README: all listed values are machine-learned estimates of what the stated method would give and should not be cited as calculations or measurements. Some random noise has been added.

The estimated r2SCAN data give the relaxed film-substrate work of separation for the Fe(110)-on-MoB(112) interface carrying 6.1e14 N atoms per square centimetre (remark: not checked against measurements) as 3.09 J m-2.
For the Pt(111)-on-α-cristobalite-structured SiO₂(101) interface carrying a sheet density of 1.1e15 F atoms per cm² (remark: not checked against measurements), the impurity-modified work of separation at the estimated r2SCAN level of theory is 0.1 J m-2.
Next is LaOBr(001) covered first with an amount of Cl equivalent to 0.75 ML and then with W(110) (remark: not checked against measurements), where estimated r2SCAN puts the relaxed interfacial work of separation at 0.14 J m-2.
The predicted relaxed separation work for the La(111)/Ti₂N(101) junction incorporating 11.4 atoms of Cl per square nanometre (remark: this method has passed no lab check, and failed one on pairs that react), using estimated r2SCAN+rVV10, is 1.2 J m-2.
The entry for Pd(111) in contact with La₂O₃(0001) across an interface containing Al at a dose of 1.9e14 cm^-2 (remark: this method failed a lab check: a work of adhesion's change between two substrates) records the estimated r2SCAN+rVV10 work of separation after relaxation as 1.3 J m-2.
Method: estimated r2SCAN+rVV10; property: relaxed film-substrate work of separation; structure: a layer of Ru(0001) on a substrate of O-terminated PdCoO₂(0001) with O at an areal density of 10.4 nm^-2 sandwiched between them (remark: this method has passed no lab check, and failed one on pairs that react); value: about 0.35 J m-2.
Modelling Fe(110) on Zr-terminated ZrB₂(0001) with 1.2e15 O atoms per square centimetre trapped beneath the film (remark: not checked against measurements) with estimated r2SCAN, one finds that the relaxed interfacial work of separation is about 0.8 J m-2.
The work of separation (relaxed separated slabs minus the joined interface, per unit area, with the impurity on its preferred side) for the Au(001)/LiTaO₃(101̄0) junction incorporating O at 1/4 monolayer coverage (remark: this method failed a lab check: a work of adhesion's change between two substrates), according to estimated r2SCAN+rVV10, is 1.1 J m-2.
The relaxed work of separation (impurity left on the energetically preferred surface) that estimated r2SCAN assigns to an interface holding 12.4 atoms of S per square nanometre between Ag(001) and ZrN(001) (remark: not checked against measurements) is 0.7 J m-2.
When the RuAl(110)/β-gallia-structured Al₂O₃(100) interface after the addition of C impurities at 1.0e15 cm⁻² (remark: not checked against measurements) is treated with estimated r2SCAN, the work of separation (relaxed separated slabs minus the joined interface, per unit area, with the impurity on its preferred side) is 0.2 J m-2.
